Output of a DFT surrogate for known or invented materials:

With ML-r²SCAN with hybrid band edges, we obtain for the a-Ga₀.₆P₀.₄O₁.₉–ML MoSe₂ interface (remark: a learned potential made the glass; this method failed a lab check) an electron barrier of 0.80 eV.